Approximate values: calculated results with some random noise added.

The band offset VBM(Zn0.875Mg0.125S0.25Te0.75) − VBM(Zn0.6875Mg0.3125S0.5Te0.5) for the interface of Zn0.875Mg0.125S0.25Te0.75 with Zn0.6875Mg0.3125S0.5Te0.5, (001) orientation, at the in-plane lattice constant of InP, according to approximate HSE06 + spin-orbit coupling, is about 0.27 eV.
The value we adopt for the approximate dielectric-dependent hybrid + spin-orbit coupling band offset VBM(La0.5Bi0.5GaO3) − VBM(PbTiO3) of the interface of LaxBi1−xGaO3 (x = 0.5) with PbTiO3, (001) orientation, at the in-plane lattice constant of La0.5Bi0.5GaO3 is -0.59 eV.
The band offset VBM(In0.1875Al0.625Ga0.1875N) − VBM(GaN) for the interface of In0.1875Al0.625Ga0.1875N with GaN, (0001) orientation, at the in-plane lattice constant of GaN (remark: this method failed a lab check: barrier for holes), according to approximate HSE06 + spin-orbit coupling, is -0.5 eV.
As for the interface of LaLuO3 with PbSnO3, (001) orientation, at the in-plane lattice constant of PbSnO3, the band offset VBM(LaLuO3) − VBM(PbSnO3) with approximate dielectric-dependent hybrid + spin-orbit coupling comes out at 0.05 eV.
At the approximate HSE06 + spin-orbit coupling level, the band offset VBM(In0.6875Al0.3125As) − VBM(GaSb) for In0.6875Al0.3125As/GaSb on GaSb(001) is -0.51 eV.
This section concerns the interface of Zn0.25Cd0.75S0.8125Se0.1875 with Zn0.25Mg0.75S0.75Te0.25, (001) orientation, at the in-plane lattice constant of InP, whose band offset VBM(Zn0.25Cd0.75S0.8125Se0.1875) − VBM(Zn0.25Mg0.75S0.75Te0.25) in approximate HSE06 + spin-orbit coupling is about -0.14 eV.
For the band offset VBM(Al0.5Ga0.5N) − VBM(Al0.125Ga0.875N) of the interface of AlxGa1−xN (x = 0.5) with AlxGa1−xN (x = 0.125), (0001) orientation, at the in-plane lattice constant of GaN (remark: this method failed a lab check: barrier for holes), approximate HSE06 + spin-orbit coupling yields -0.2 eV.
